Machine-learning estimates, not calculations

At the ML-HSE06 level, the first-neighbour pair formed by S substituting for O and Sc substituting for Hf in ferroelectric orthorhombic HfO2 (remark: shallow levels aren't counted) shows a +5/+3 thermodynamic level (from VBM) of 1.18 eV.